# Values estimated by a neural network for known or invented materials

Crystal; Symmetry; Case; Functional; Remark; Result
RbMg2Nb3O10; P4/mmm; -; ML-r2SCAN meta-GGA; -; ΔEf -2.87 eV per atom
HSO3F; Ibam; -; ML-r²SCAN and r²SCAN+rVV10; -; total (electronic + ionic) dielectric constant 4.02
Pd (111)/CaWO4 (112) (scheelite type); -; -; ML-r²SCAN+rVV10 with HSE06 band edges; -; electron injection barrier 2.00 eV
Sc9MgZn2; P4/mmm; -; ML-r2SCAN meta-GGA; -; plasma energy ħω_p 2.09 eV
I-42d CuAlSe2(110) on I4/mmm K2HgO2(001); -; -; ML-r²SCAN+rVV10 with HSE06 band edges; -; valence band lineup (CuAlSe2 measured from K2HgO2) -1.23 eV
B0.38Sr0.29W0.24Sc0.09O1.72 glass; -; -; ML-r²SCAN+rVV10; a learned potential made the glass; formation energy per atom -2.80 eV per atom
silicon lanthanum scandium oxynitride glass (La/(Si+La+Sc) = 0.26, Sc/(Si+La+Sc) = 0.06, N/(N+O) = 0.34); -; -; ML-r2SCAN meta-GGA; a learned potential made the glass; formation energy per atom -2.51 eV per atom
Ca4GaSi2C2N9; Pmm2; -; ML-r2SCAN meta-GGA; -; shear modulus G 40.3 GPa
LaSi3Sn2; P6/mmm; -; ML-r2SCAN meta-GGA; -; intrinsic resistivity at 300 K 22.4 uOhm cm
Li5Bi2N4; P-3m1; -; ML-r2SCAN meta-GGA; -; ΔEf -0.24 eV per atom
monolayer PbI2 on Ir(110); -; -; ML-r²SCAN+rVV10 with HSE06 band edges; this method failed a lab check; electron injection barrier 0.57 eV
Ag2PtSe2; Cmc2_1; -; ML-HSE06+D3; -; estimated E_gap 0.30 eV
ZrMn2As2NO6F7; R3; -; ML-r²SCAN+U+rVV10; -; ΔEf -2.34 eV per atom
La2TaV2Co6Si10; C222; -; ML-r2SCAN meta-GGA; -; ΔEf -0.56 eV per atom
Ni3Sn4/ZnTe (001); -; -; ML-r²SCAN with HSE06 band edges; this method failed a lab check; electron injection barrier 1.24 eV
crystalline AgSi deposited on ZrO2, with 7 interfacial O atoms per nm²; -; -; ML-r2SCAN meta-GGA; "a learned potential made the glass; this method failed a lab check"; effective metal work function 4.22 eV
Ca5ScNb6; I41/amd; -; ML-r2SCAN meta-GGA; -; plasma energy ħω_p 2.42 eV
HfMo2 on ZnO(000-1); -; -; ML-r²SCAN with HSE06 band edges; this method failed a lab check; electron injection barrier 0.13 eV
Ca4ZrN4; P-43m; -; ML-HSEsol; -; estimated E_gap 2.57 eV
BaCu2Si2; I4/mmm; neutral point defect Va(Si), Si-rich; ML-r2SCAN meta-GGA; -; E_form 1.36 eV
tellurium zirconium oxynitride glass (Zr/(Te+Zr) = 0.45, N/(N+O) = 0.37); -; -; ML-r²SCAN with HSE06's shift; "a learned potential made the glass; this method failed a lab check"; estimated Tauc gap 2.81 eV
Cu; -; single manganese impurity atom; ML-r2SCAN meta-GGA; -; solution energy referenced to the solute's elemental chemical potential 0.16 eV
LaCu2 (0001) [P6/mmm]/NaScO2 (10-14) [R-3m] stack, lattice match 2; -; -; ML-r²SCAN+rVV10 with HSE06 band edges; this method failed a lab check; electron injection barrier 2.11 eV
TbRhAs; F-43m; -; ML-r2SCAN meta-GGA; without LO-TO splitting; ω_max(Γ) 182 cm^-1
glassy Mg0.68La0.14B0.18; -; -; ML-r2SCAN meta-GGA; "a learned potential made the glass; the modulus is about 15% above a fully relaxed glass's"; Young's modulus 40.9 GPa
lithiophilite (LiMnPO4); -; -; ML-r²SCAN+U; -; incompressibility 94 GPa
Ta3ZnC8; P-1; -; ML-r²SCAN+rVV10, quasi-harmonic to first order; -; αV/3 at 300 K (r2SCAN) 6.0 ppm/K
CaAl2O4; Cmcm; -; ML-r2SCAN meta-GGA; -; ion-clamped dielectric constant (r²SCAN) 3.31
Cs3PaSe4; Cmmm; -; ML-r²SCAN+rVV10; -; shear modulus G 11.7 GPa
In5AsSe9; P6_3cm; temperature: 300; ML-r²SCAN+rVV10; -; average lattice thermal conductivity κL at 300 K without isotope scattering (Boltzmann transport equation, r2SCAN) 0.99 W/m-K
CaHf2O5; Cmcm; -; ML-r²SCAN+rVV10; -; ΔEf -3.73 eV per atom
Ga0.17Si0.05Se0.78 glass; -; -; an ML model of a learned potential; -; density 4.16 g/cc